crystal, space group, system, functional, percentage contribution of four-phonon processes to the scattering of heat-carrying phonons
RuCr(PO4)2, "P21/m, No. 11", at T = 300 K, ML-r2SCAN+U, 5.26
Ti3Mn4Al4IrO24, "P-31c, No. 163", at T = 300 K, ML-r2SCAN+U, 3.15
K2NaLaO3, "Cmme, No. 67", at T = 300 K, ML-DFT (r2SCAN), 16.9
Sr3ZrSe5, C2/c, at 300 K, ML-DFT (r2SCAN), 8.9
MgAsP, "C2, No. 5", at T = 300 K, ML-DFT (r2SCAN), 6.1
Rb8Ta6O19, "I4/m, No. 87", at T = 300 K, ML-DFT (r2SCAN), 14.0
Mg3SiO2(BO3)2, "C2/m, No. 12", at T = 300 K, ML-DFT (r2SCAN), 5.41
ZnCr2F6, "P42/mnm, No. 136", at T = 300 K, ML-r2SCAN+U, 13.9